# Output of a DFT surrogate for materials that may not exist (not first-principles results)

[ML-HSE06 + spin-orbit coupling] In0.1875Ga0.8125P/Si0.25Ge0.6875Sn0.0625 heterojunction (substrate: GaSb(001)) (remark: this method failed a lab check): ΔEv (In0.1875Ga0.8125P relative to Si0.25Ge0.6875Sn0.0625) = -0.53 eV
[ML-HSE06 + spin-orbit coupling] In0.0625Al0.9375As0.25Sb0.75/In0.8125Ga0.1875As heterojunction (substrate: GaSb(110)) (remark: this method failed a lab check): ΔEv (In0.0625Al0.9375As0.25Sb0.75 relative to In0.8125Ga0.1875As) = 0.09 eV
[ML-HSE06 + spin-orbit coupling] In0.6875Al0.25Ga0.0625As/InAs0.375P0.625 heterojunction (substrate: In0.8125Al0.1875As(001)) (remark: this method failed a lab check): ΔEv (In0.6875Al0.25Ga0.0625As relative to InAs0.375P0.625) = 0.12 eV
[ML-HSE06 + spin-orbit coupling] In0.0625Al0.625Ga0.3125P/AlAs heterojunction (substrate: GaP(001)) (remark: this method failed a lab check): ΔEv (In0.0625Al0.625Ga0.3125P relative to AlAs) = -0.45 eV
[ML-HSE06 + spin-orbit coupling] In0.6875Al0.0625Ga0.25P0.625Sb0.375/InP heterojunction (substrate: InP(110)) (remark: this method failed a lab check): ΔEv (In0.6875Al0.0625Ga0.25P0.625Sb0.375 relative to InP) = 0.71 eV
[ML-HSE06 + spin-orbit coupling] In0.5625Al0.4375As/In0.4375Al0.5625As0.3125P0.1875Sb0.5 on InP(001) (remark: this method failed a lab check): ΔEv (In0.5625Al0.4375As relative to In0.4375Al0.5625As0.3125P0.1875Sb0.5) = -0.49 eV
[ML-HSE06 + spin-orbit coupling] Zn0.9375Cd0.0625Se0.1875Te0.8125/InAs0.9375Sb0.0625 on InAs(001) (remark: this method failed a lab check): ΔEv (Zn0.9375Cd0.0625Se0.1875Te0.8125 relative to InAs0.9375Sb0.0625) = -0.21 eV
[ML-HSE06 + spin-orbit coupling] In0.625Ga0.375As0.8125P0.1875/In0.125Al0.3125Ga0.5625As on GaAs(001) (remark: this method failed a lab check): ΔEv (In0.625Ga0.375As0.8125P0.1875 relative to In0.125Al0.3125Ga0.5625As) = 0.24 eV
[ML-HSE06 + spin-orbit coupling] GaAs0.9375P0.0625/In0.75Al0.25As heterojunction (substrate: GaAs(001)) (remark: this method failed a lab check): ΔEv (GaAs0.9375P0.0625 relative to In0.75Al0.25As) = -0.15 eV
[ML-HSE06 + spin-orbit coupling] GaAs0.5625P0.3125Sb0.125/InP heterojunction (substrate: GaAs(001)) (remark: this method failed a lab check): ΔEv (GaAs0.5625P0.3125Sb0.125 relative to InP) = 0.36 eV
[ML-HSE06 + spin-orbit coupling] GaAs0.9375Sb0.0625/In0.625Al0.375As0.1875P0.8125 heterojunction (substrate: GaAs(001)) (remark: this method failed a lab check): ΔEv (GaAs0.9375Sb0.0625 relative to In0.625Al0.375As0.1875P0.8125) = 0.58 eV
[ML-HSE06 + spin-orbit coupling] Zn0.25Cd0.75Se/ZnSe0.1875Te0.8125 heterojunction (substrate: InP(110)) (remark: this method failed a lab check): ΔEv (Zn0.25Cd0.75Se relative to ZnSe0.1875Te0.8125) = -0.76 eV
[ML-HSE06 + spin-orbit coupling] InAs0.1875P0.8125/Si on Si(001) (remark: this method failed a lab check): ΔEv (InAs0.1875P0.8125 relative to Si) = 0.38 eV
[ML-HSE06 + spin-orbit coupling] Al0.75Ga0.25Sb/AlAs0.5Sb0.5 heterojunction (substrate: GaSb(110)) (remark: this method failed a lab check): ΔEv (Al0.75Ga0.25Sb relative to AlAs0.5Sb0.5) = 0.33 eV
[ML-HSE06 + spin-orbit coupling] Si0.96875Sn0.03125/Si0.3125Ge0.6875 heterojunction (substrate: Si0.5Ge0.5(001)) (remark: this method failed a lab check): ΔEv (Si0.96875Sn0.03125 relative to Si0.3125Ge0.6875) = -0.42 eV
[ML-HSE06 + spin-orbit coupling] GaAs/Zn0.9375Mg0.0625Se heterojunction (substrate: GaP(001)) (remark: this method failed a lab check): ΔEv (GaAs relative to Zn0.9375Mg0.0625Se) = 1.00 eV
[ML-HSE06 + spin-orbit coupling] Si0.25Ge0.75/Si0.71875Ge0.28125 heterojunction (substrate: Si0.75Ge0.25(001)) (remark: this method failed a lab check): ΔEv (Si0.25Ge0.75 relative to Si0.71875Ge0.28125) = 0.49 eV
[ML-HSE06 + spin-orbit coupling] AlSb/Al0.125Ga0.875As on In0.75Al0.25As(001) (remark: this method failed a lab check): ΔEv (AlSb relative to Al0.125Ga0.875As) = 0.15 eV
[ML-HSE06 + spin-orbit coupling] InAs0.4375P0.5625/Zn0.75Mg0.25Se0.3125Te0.6875 heterojunction (substrate: InP(001)) (remark: this method failed a lab check): ΔEv (InAs0.4375P0.5625 relative to Zn0.75Mg0.25Se0.3125Te0.6875) = 0.09 eV
[ML-HSE06 + spin-orbit coupling] GaAs0.4375Sb0.5625/In0.9375Ga0.0625P heterojunction (substrate: In0.25Al0.75As(001)) (remark: this method failed a lab check): ΔEv (GaAs0.4375Sb0.5625 relative to In0.9375Ga0.0625P) = 0.96 eV
[ML-HSE06 + spin-orbit coupling] In0.375Ga0.625As0.5P0.5/ZnTe heterojunction (substrate: InP(110)) (remark: this method failed a lab check): ΔEv (In0.375Ga0.625As0.5P0.5 relative to ZnTe) = -0.19 eV
[ML-HSE06 + spin-orbit coupling] GaAs0.0625P0.9375/GaAs0.125P0.875 heterojunction (substrate: GaP(001)) (remark: this method failed a lab check): ΔEv (GaAs0.0625P0.9375 relative to GaAs0.125P0.875) = -0.06 eV
[ML-HSE06 + spin-orbit coupling] In0.8125Al0.1875As0.6875P0.3125/InAs0.3125P0.6875 on AlSb(110) (remark: this method failed a lab check): ΔEv (In0.8125Al0.1875As0.6875P0.3125 relative to InAs0.3125P0.6875) = 0.06 eV
[ML-HSE06 + spin-orbit coupling] In0.75Ga0.25P/In0.0625Ga0.9375As0.6875P0.3125 heterojunction (substrate: Ge(110)) (remark: this method failed a lab check): ΔEv (In0.75Ga0.25P relative to In0.0625Ga0.9375As0.6875P0.3125) = -0.22 eV
[ML-HSE06 + spin-orbit coupling] In0.5Ga0.5As0.9375Sb0.0625/In0.75Al0.25As0.5625P0.4375 heterojunction (substrate: InP(001)) (remark: this method failed a lab check): ΔEv (In0.5Ga0.5As0.9375Sb0.0625 relative to In0.75Al0.25As0.5625P0.4375) = 0.38 eV
[ML-HSE06 + spin-orbit coupling] In0.625Al0.375P/In0.3125Al0.6875As heterojunction (substrate: GaSb(001)) (remark: this method failed a lab check): ΔEv (In0.625Al0.375P relative to In0.3125Al0.6875As) = -0.18 eV
[ML-HSE06 + spin-orbit coupling] GaAs0.5P0.5/InP on ZnSe0.3125Te0.6875(110) (remark: this method failed a lab check): ΔEv (GaAs0.5P0.5 relative to InP) = 0.44 eV
[ML-HSE06 + spin-orbit coupling] In0.3125Al0.6875As/Hg0.4375Zn0.25Mg0.3125S0.5Se0.5 heterojunction (substrate: Al0.5625Ga0.4375As0.25Sb0.75(001)) (remark: this method failed a lab check): ΔEv (In0.3125Al0.6875As relative to Hg0.4375Zn0.25Mg0.3125S0.5Se0.5) = 0.67 eV
[ML-HSE06 + spin-orbit coupling] InAs0.1875P0.8125/Al0.3125Ga0.6875As0.75Sb0.25 heterojunction (substrate: In0.75Ga0.25P(110)) (remark: this method failed a lab check): ΔEv (InAs0.1875P0.8125 relative to Al0.3125Ga0.6875As0.75Sb0.25) = -0.31 eV
[ML-HSE06 + spin-orbit coupling] ZnS0.125Te0.875/Al0.625Ga0.375As0.375Sb0.625 heterojunction (substrate: InP(001)) (remark: this method failed a lab check): ΔEv (ZnS0.125Te0.875 relative to Al0.625Ga0.375As0.375Sb0.625) = -0.38 eV
[ML-HSE06 + spin-orbit coupling] Ge0.875Sn0.125/Si0.46875Ge0.4375Sn0.09375 on Si0.375Ge0.625(001) (remark: this method failed a lab check): ΔEv (Ge0.875Sn0.125 relative to Si0.46875Ge0.4375Sn0.09375) = 0.52 eV
[ML-HSE06 + spin-orbit coupling] Hg0.3125Zn0.5625Cd0.125S/Al0.75Ga0.25P heterojunction (substrate: GaP(001)) (remark: this method failed a lab check): ΔEv (Hg0.3125Zn0.5625Cd0.125S relative to Al0.75Ga0.25P) = -0.25 eV